Properties predicted by machine learning for real and hypothetical materials (not calculations)

formula & space group & functional & remark & predicted bandgap energy [eV] \\
\hline
SrGe2O3S2 & P21/c, no. 14 & ML-HSE06 & - & 3.97 \\
TaSI2 & C2 & ML-G0W0 with spin-orbit coupling & - & 1.50 \\
Sr3N2 & Ia-3, no. 206 & ML-HSE06 & - & 1.27 \\
SnSc2 & P63mc, no. 186 & ML-HSE06 & - & 0.00 \\
TiCaBaF7 & P21/c, no. 14 & ML-HSE06 & - & 3.46 \\
Li2O2 & R3m & ML-HSE06 & - & 4.33 \\
V2Zn2GaAs & I-42d & ML-GW (G0W0@r2SCAN) & - & 0.29 \\
Ga3Zr2 & Fdd2, no. 43 & ML-HSE06 & - & 0.00 \\
RhNi2Na2O6 & C2/m, no. 12 & ML-HSE06 & - & 1.06 \\
ZnMgNb6 & Fmmm, no. 69 & ML-HSE06 & - & 0.00 \\
Rh3ScS6 & P-31c, no. 163 & ML-HSE06 & - & 1.36 \\
PtCdSO6 & P-31c, no. 163 & ML-HSE06 & - & 3.75 \\
Nd6DySe8 & R-3m & ML-HSE06 & 4f levels left out & 0.00 \\
Mn2Sr4NaS9 & P321, no. 150 & ML-HSE06 & - & 0.00 \\
KHf6O11N & C2/c & ML-HSE06 & - & 5.15 \\
Al10H8Co4 & P-1, no. 2 & ML-HSE06 & - & 0.00 \\